Estimated by a model fitted to DFT

hexagonal Tm (10-11)/bcc W (110)
functional: ML-r2SCAN+rVV10
interface separation energy: 3.7 J/m²

Pm-3m LuMg(100) on Fdd2 Sr3As4(110)
functional: ML-r2SCAN+rVV10
remark: this method failed a lab check: work of separation
interface separation energy: 2.7 J/m²